According to ML-r2SCAN meta-GGA, tetragonal Ag₂Ga₂Zr (P4̄m2, tetragonal) has a lowest plasmon energy ħω_pl of 13.1 eV.